Predictions of a model fitted to DFT for real and hypothetical materials (not simulated directly).

ML-DD-r2SCANH with spin-orbit coupling predicts that MgHgS2 (P-4m2) has an estimated band gap of 2.5 eV. ML-HSE gives Sc2(TeO3)3 (P21/c) an estimated band gap of 4.8 eV. ML-HSE gives monoclinic ZnAlP₂N₅ (Cm, no. 8) an estimated band gap of 3.9 eV. ML-G0W0 with spin-orbit coupling gives orthorhombic Ni₇H₁₄C₇N₂O₂ (Cmc2₁, no. 36) an estimated band gap of 2.3 eV. ML-HSE gives triclinic C₂₂H₁₈O₈ (P-1, no. 2) an estimated band gap of 3.3 eV. ML-HSE gives orthorhombic lithium zinc selenide (LiZnSe₂) (Pmmm, no. 47) an estimated band gap of 0.0 eV. ML-G0W0 with spin-orbit coupling predicts that NbV3Cu6O16 (Cmce) has an estimated band gap of 2.4 eV. ML-HSE predicts that monoclinic potassium mercury fluoride (KHgF₄) (C2/c, no. 15) has an estimated band gap of 2.3 eV.